Approximate values: calculated results with some random noise added.

If approximate r2SCAN meta-GGA is used for migration of the Sn_Zn–V_Zn pair in ZnO (zinc oxide) (neutral charge state), the resulting maximum E_saddle among steps that move the dopant is 1.1 eV.
Our approximate dielectric-dependent hybrid+SOC estimate of the valence band offset (first layer relative to the second layer) for β-AlGaO3/β-Al0.5In0.5GaO3 on a (010) β-Ga2O3 substrate (remark: this method failed a lab check: barrier for holes) is about -0.4 eV.
Next is the (Zn_Ga–Al_Ga) defect complex in β-Ga2O3 (C2/m, #12), where approximate PBE0 puts the pairing energy (Al_Ga^× + Zn_Ga^× → (Al_Ga–Zn_Ga)^×, positive means attraction) at -0.58 eV.
Within approximate r2SCAN+rVV10 with HSE06 band edges, the ΦBn for Rh (111)/B2O3 (01−11) comes to 3.9 eV.
The ΔE relative to the closest pair (lowest found, q = +2, d = 5.55 Å) for the (Sb_Si–Sb_Si) defect complex in zincblende Si0.5Ge0.5 (ordered mixed crystal), according to approximate r2SCAN meta-GGA, is about -0.1 eV.
For a system consisting of the (C_As–Be_Al) defect complex in AlAs (aluminum arsenide), the approximate HSE06 hybrid DFT (-/2-) charge transition level below the CBM is 1.4 eV.
Result for migration of the Ag interstitial in polar orthorhombic HfO2 (Pca21, #29, 1+ charge state), approximate r2SCAN meta-GGA level, upper bound to the energy barrier for migration in three dimensions: 2.54 eV.
The entry for migration of the Si interstitial in bulk 2H-WSe2 (P63/mmc, #194, neutral charge state) records the approximate r2SCAN meta-GGA upper bound to the energy barrier for migration in three dimensions as about 1.36 eV.
For the WSi2N4/SnS2 vdW heterojunction (remark: this method failed a lab check: barrier for holes), the approximate r2SCAN+rVV10 with HSE06 band edges valence band offset (bottom layer relative to the top layer) is -1.42 eV.
In approximate r2SCAN+rVV10 with HSE06 band edges, the conduction band offset (film relative to the substrate) associated with the orthorhombic Rb2S3 (110)/cubic CeO2 (111) heterojunction is 1.3 eV.
